Provenance: each value below was estimated by a machine-learned model emulating the named method, and none was calculated or measured. Some random noise has been added.

For a system consisting of one H atom in an interstitial position directly beside Se on a host lattice site in Si, the surrogate HSE06 pair dissociation energy (energy needed to split the neutral pair into isolated neutral defects) is 1.23 eV.
In the surrogate HSE06 description of one Cl atom in place of a host Si atom paired with one Mo atom in an interstitial position at nearest-neighbour distance in Si (Fd-3m), the association energy (energy released on pairing, with all species neutral) is 1.63 eV.
The predicted binding energy (drop in energy from two distant neutral defects to one neutral pair) for the nearest-neighbour configuration of In on a host lattice site and a single Hf interstitial in silicon, using surrogate HSE06, is about 1.73 eV.
As for an extra Zr atom between lattice sites trapped by a single Be2V defect in germanium, the incremental binding energy (separate cluster and interstitial minus the combined complex, all neutral) with surrogate HSE06 comes out at 3.05 eV.
